Estimates for ideal, clean interfaces

formula	method	remark	work of separation [J/m²]
K(110) on B-ended ZrB2(0001) (aluminium diboride structure)	ML-predicted r2SCAN+rVV10	this method has passed no lab check, and failed one on pairs that react	2.07
Fm-3m CaO(100) on I4/mmm Ca4Sb2O(001)	ML-predicted r2SCAN+rVV10	-	0.78
film of BeS(110) on PbSe(110)	ML-predicted r2SCAN+rVV10	-	0.34
film of CoB(210) on SiGe(110)	ML-predicted r2SCAN+rVV10	this method failed a lab check: work of separation	2.9
film of GeSe(100) on Ho₂O₂Se(0001)	ML-predicted r2SCAN+rVV10	-	0.44
film of ZrSi₂(001) on YZn(110)	ML-predicted r2SCAN+rVV10	-	2.79
film of Gd₃BiO₃(001) on Cs₂S₃(110)	ML-predicted r2SCAN+rVV10	-	0.72
film of RbTmS₂(0001) on SrIn₂P₂(0001)	ML-predicted r2SCAN+rVV10	-	0.33
film of ThRh₃(100) on YSe(100)	ML-predicted r2SCAN+rVV10	-	3.09
film of Ti₂AlN(0001) on Bi₄Se₃(0001)	ML-predicted r2SCAN+rVV10	-	2.89
Fm-3m Pt(111) on Im-3m Fe(111)	ML-predicted r2SCAN+rVV10	-	4.58
film of Er₂O₂Se(0001) on BaMg₂As₂(0001)	ML-predicted r2SCAN+rVV10	-	1.01
film of BeO(0001)B on Te₂O₅(001)	ML-predicted r2SCAN+rVV10	-	1.34
film of SrNbO₃(010) on BaNb₂O₆(021)	ML-predicted r2SCAN+rVV10	this method failed a lab check: work of separation	1.44
film of Lu₂WO₆(001) on InNbO₄(010)	ML-predicted r2SCAN+rVV10	-	1.8
film of VFeSb(100) on KTaO₃(110)	ML-predicted r2SCAN+rVV10	-	1.4
P4/mmm CoPt(100) on P213 CoSi(110)	ML-predicted r2SCAN+rVV10	-	3.84
film of TaO₂(110) on cubic SrZrO₃(100)	ML-predicted r2SCAN+rVV10	this method failed a lab check: work of separation	2.08
film of RuB₂(100) on In₆WO₁₂(0001)	ML-predicted r2SCAN+rVV10	this method failed a lab check: work of separation	1.8
film of MoP(0001) on PtF₄(100)	ML-predicted r2SCAN+rVV10	this method failed a lab check: work of separation	4.61
film of PtSn(10-10) on Ba₃SnO(100)	ML-predicted r2SCAN+rVV10	-	1.77
P63/mmc Tb(10-10) on R-3m RbLuS2(10-14)	ML-predicted r2SCAN+rVV10	this method failed a lab check: work of separation	1.09
film of RbBr(110) on BaAgSb(10-10)	ML-predicted r2SCAN+rVV10	-	0.41
Im-3m Li(100) on C2/c LuNbO4(110)	ML-predicted r2SCAN+rVV10	this method failed a lab check: work of separation	1.34